These calculated values have been blurred a little, so none is exact.

For the VBO (film relative to the substrate) of the monoclinic BiO₂(100)/cubic GaP(110) heterojunction, approximate r²SCAN+rVV10 with HSE06 band edges yields about -1.38 eV.
The approximate r²SCAN+rVV10 with HSE06 band edges result for the hole Schottky barrier of Im-3m V(110) on Ia-3 La2O3(110) (remark: this method failed a lab check: a barrier's change between two metals on one substrate) is 4.1 eV.
In the case of the Al_Si-Y_Zr complex in tetragonal ZrSiO₄ (zirconium orthosilicate) (I4₁/amd, No. 141) (remark: the host may rearrange around Al_Si–Y_Zr(+1)), the transition level ε(+1/0) measured from the VBM from approximate HSE06 hybrid DFT is 0.53 eV.
The approximate HSE06 hybrid DFT result for the transition level ε(+2/+1) measured down from the CBM of the B_Be-V_Be complex in wurtzite beryllia is 9.08 eV.
Modelling Cu migration by the vacancy mechanism in Rh (Fm-3m, fcc, on Rh's site, paired with a vacancy of Rh) with approximate r2SCAN meta-GGA, one finds that the E_m (3D) is 1.5 eV.
This section concerns Sr on Hf's site next to interstitial H in HfZrO4 (Pc, an ordered alloy), whose metastable transition level ε(−2/−3) measured from the VBM in approximate r2SCAN meta-GGA is about 1.67 eV.
Note on Te-doped Ru at 400 K: segregation free energy at grain boundaries (ΔF_seg) with approximate r2SCAN meta-GGA is about -0.8 eV.
Our approximate HSE06 hybrid DFT estimate of the interfacial segregation energy (Ge bulk reference) for the Ge/Si(110) heterostructure with an interfacial Ge or Si atom replaced by S (impurity sheet density 1.59×10¹⁴ cm⁻²) is about 0.01 eV.
Evaluating the VBO (bottom layer relative to the top layer) for GeBi2Te4 on SnS (remark: this method failed a lab check: barrier for holes) with approximate r²SCAN+rVV10 with HSE06 band edges gives about 0.6 eV.
The approximate HSE06 with spin–orbit coupling prediction for the VBO (first layer relative to the second layer) of Hg0.3125Mg0.6875Te/Cd0.8125Mg0.1875Te on CdTe(001) is about -0.26 eV.
Within approximate r2SCAN meta-GGA, the ΔE (interface interstitial minus main interface site) for O as an interstitial at the interface of Ge on Si0.25Ge0.75(001) (1.59×10¹⁴ per cm²) (remark: the alloy is an ordered stand-in) comes to about 0.01 eV.
When MgS0.375Se0.625/MgSe0.9375Te0.0625 on InP(001) is treated with approximate HSE06 with spin–orbit coupling, the CBO (second layer relative to the first layer) is 0.15 eV.
For O on P's site next to interstitial H in zinc-blende InP (F-43m), the metastable transition level ε(+2/+1) measured from the VBM expected from approximate HSE06 hybrid DFT is about 1.50 eV.
Within approximate HSE06 hybrid DFT, the binding energy E_b for p-type limit, E_F = E_v (positive if bound) for the Sn_Ga-V_As complex in zinc-blende gallium(III) arsenide (remark: Sn_Ga–v_As can rearrange into a lower defect; v_As can rearrange into a lower defect) comes to about 0.47 eV.
This section concerns the Al_Si-P_Si complex in tetragonal HfSiO₄ (hafnium orthosilicate) (I4₁/amd, No. 141) (remark: Al_Si–P_Si(-2) has rearranged away from the named sites), whose metastable transition level ε(−1/−2) measured from the VBM in approximate HSE06 hybrid DFT is 5.36 eV.
